Neural-network predictions for materials that may not exist.

With ML-r²SCAN, we obtain for BAs(001) contacted by V3Ge a specific interface energy γ_i of 1.2 J/m2. Calculations on single-layer α-In2Se3 (tetrahedral In down) supported on CoSi2(110) with ML-r2SCAN+rVV10 yield a work per unit area to rigidly separate the interface of 0.8 J/m2. With ML-r²SCAN, we obtain for Co2Si on ZnS(110) a specific interface energy γ_i of 1.7 J/m2. Calculations on the (100) surface of Nb4O9(O2) in #1 (from the bulk band edges) with ML-r²SCAN yield an ionisation energy of 7.4 eV. Calculations on PuAsVO6 in #12 with ML-r2SCAN, with HSE06's ε∞ yield a low-frequency dielectric constant of 18. With ML-GGA-PBEsol, we obtain for Rb2Hf5Sc2N9 in #69 a room-temperature resistivity of 37 uOhm cm. Calculations on Mn2FeInC(001) surface in #123 with ML-RPBE yield an E_ads of CO (RPBE) of -1.3 eV. With ML-r²SCAN, we obtain for Y2FeGaC(110) surface in #123 a work function φ of 3.0 eV. Calculations on HfVBi4 in I422 with ML-r2SCAN+rVV10 yield a Drude plasma frequency of 2.6 eV. Calculations on Ni2ThS4 in #88 with ML-r²SCAN yield a B_0 of 100 GPa. Calculations on Ti2C(111) on Cu2GeSe3(010) with ML-r2SCAN+rVV10 with HSE06 band edges (remark: this method failed a lab check) yield an electron injection barrier of -0.2 eV. Calculations on La2GeMoO8 in #82 with ML-r²SCAN yield an effective mass of a hole (m*_h) of 5 m_e. With ML-HSE, we obtain for Ag_Zn in ordered Cd0.25Zn0.75Se in #215 (remark: further charges may be stable) a (+/0) level relative to the valence band maximum of 0.0 eV. With ML-r2SCAN+rVV10, we obtain for AgIn2Te4 in #82 an estimated energy gap of 0.0 eV. With ML-r2SCAN+U, we obtain for calcite-type CoCO3(01-18) surface (from the bulk band edges) an ionisation energy of 6.9 eV. With ML-HSE06 with spin–orbit coupling, we obtain for the Zn0.3125Cd0.5Mg0.1875Se/Al0.4375Ga0.5625P0.1875Sb0.8125 interface, (001) orientation, at the in-plane lattice constant of InP (remark: this method failed a lab check) a VBO (Zn0.3125Cd0.5Mg0.1875Se − Al0.4375Ga0.5625P0.1875Sb0.8125) of -1.5 eV.